Estimated by a model fitted to DFT

The complex formed by interstitial manganese and carbon at a substitutional site in Ge was studied in ML-estimated hybrid DFT (HSE06), where its pair binding energy (positive if bound) for Fermi energy at the conduction band edge equals 0.36 eV.
The complex formed by a vacant oxygen site and substitutional zinc on the magnesium site in MgO was studied in estimated hybrid DFT (HSE06), where its pair binding energy (positive if bound) for Zn$_{\mathrm{Mg}}$[-1] + Va$_{\mathrm{O}}$[0] → (Zn$_{\mathrm{Mg}}$-Va$_{\mathrm{O}}$)[-1] equals 0.88 eV.
The complex formed by substitutional sulfur on the oxygen site and substitutional germanium on the zirconium site in baddeleyite (ZrO$_{2}$) was studied in ML-predicted hybrid DFT (HSE06), where its pair binding energy (positive if bound) for Ge$_{\mathrm{Zr}}$[-2] + S$_{\mathrm{O}}$[0] → (Ge$_{\mathrm{Zr}}$-S$_{\mathrm{O}}$)[-2] equals 0.67 eV.
Al on Zr's site next to Re on Zr's site in HfZrO4 (Pc) (an ordered alloy) was studied in surrogate hybrid DFT (HSE06), where its pair binding energy (positive if bound) for Al$_{\mathrm{Zr}}$[-1] + Re$_{\mathrm{Zr}}$[+2] → (Al$_{\mathrm{Zr}}$-Re$_{\mathrm{Zr}}$)[+1] equals 0.54 eV.
Within ML-hybrid DFT (HSE06), the complex formed by substitutional titanium on the aluminum site and substitutional sodium on the aluminum site in AlN is found to have a pair binding energy (positive if bound) for Fermi energy at mid-gap of 1.38 eV.
The complex formed by substitutional hafnium on the indium site and substitutional beryllium on the indium site in bixbyite In$_{2}$O$_{3}$ (Ia$\bar{3}$, No. 206) was studied in estimated hybrid DFT (HSE06), where its pair binding energy (positive if bound) for Be$_{\mathrm{In}}$[-1] + Hf$_{\mathrm{In}}$[+1] → (Be$_{\mathrm{In}}$-Hf$_{\mathrm{In}}$)[0] equals 0.52 eV.
The complex formed by a vacant oxygen site and substitutional selenium on the oxygen site in m-HfO$_{2}$ was studied in surrogate hybrid DFT (HSE06), where its pair binding energy (positive if bound) for Se$_{\mathrm{O}}$[+6] + Va$_{\mathrm{O}}$[+2] → (Se$_{\mathrm{O}}$-Va$_{\mathrm{O}}$)[+8] equals -1.77 eV.
The complex formed by a vacant silicon site and substitutional yttrium on the carbon site in 4H-SiC was studied in estimated hybrid DFT (HSE06), where its pair binding energy (positive if bound) for neutral pair from neutral constituents equals 5.68 eV.
The complex formed by interstitial carbon and substitutional silicon on the titanium site in rutile TiO$_{2}$ (P4$_{2}$/mnm, No. 136) was studied in surrogate hybrid DFT (HSE06), where its pair binding energy (positive if bound) for Si$_{\mathrm{Ti}}$[0] + C$_{\mathrm{i}}$[-1] → (Si$_{\mathrm{Ti}}$-C$_{\mathrm{i}}$)[-1] equals 0.5 eV.
Within surrogate hybrid DFT (HSE06), the complex formed by substitutional magnesium on the zinc site and substitutional hafnium on the gallium site in InGaZnO$_{4}$ (P2/m, No. 10) (alloy in an ordered configuration) is found to have a pair binding energy (positive if bound) for neutral pair from neutral constituents of 0.07 eV.
Within surrogate hybrid DFT (HSE06), In on Ga's site next to Ta on Ga's site in β-Ga2O3 (C2/m) is found to have a pair binding energy (positive if bound) for Fermi energy at mid-gap of 0.03 eV.
Within ML-predicted hybrid DFT (HSE06), the complex formed by substitutional magnesium on the strontium site and substitutional boron on the strontium site in tetragonal SrTiO$_{3}$ is found to have a pair binding energy (positive if bound) for B$_{\mathrm{Sr}}$[-1] + Mg$_{\mathrm{Sr}}$[0] → (B$_{\mathrm{Sr}}$-Mg$_{\mathrm{Sr}}$)[-1] of 0.06 eV.